crystal, symmetry, system, functional, result
CsTmZnSe3, Fd-3m, carriers: holes, "ML-HSE06 with spin-orbit coupling where it matters, averaged at 300 K, over all directions", direction-averaged hole mass from HSE06 0.61 mₑ
C19H15BrO3, P-1, -, ML-r²SCAN+rVV10, effective mass of holes 9.6 mₑ
K2BaV2P2Se2O16, C2/m, -, ML-r²SCAN+U+rVV10, effective mass of holes 8.4 mₑ
Na6Li16CaP8, Fm-3m, -, ML-r²SCAN+rVV10, effective mass of holes 0.75 mₑ
K2ThSb3TePb, P2/m, -, ML-r²SCAN+rVV10, effective mass of holes 0.49 mₑ
ZrTaSbO6, P-1, -, ML-r2SCAN meta-GGA, effective mass of holes 1.89 mₑ
Cs2SnS3, C2/m, -, ML-r²SCAN+rVV10, effective mass of holes 3.4 mₑ
Tl3Ni2CoF9, P-3m1, -, ML-r²SCAN+U, effective mass of holes 8.1 mₑ